Estimated by a model fitted to DFT

- tetragonal SrTiO3, phosphorus at a titanium site beside molybdenum on the titanium site: estimated HSE06 (remark: shallow levels aren't counted) +3/+2 level below the conduction band minimum 0.68 eV
- zinc-blende GaAs (space group F-43m), H_i defect paired with the Co interstitial at nearest-neighbour distance: surrogate HSE06 stabilization energy of the pair in Co_i(+1) + H_i(-1) → Co_i–H_i(0) 0.87 eV